Formula	Space group	Theory	Predicted energy band gap [eV]
Rb2Ca3F8	C2/m	ML-DFT-HSE06	8.25
C16H13ClN2S	P-1	ML-GW (G0W0@HSE06)	4.81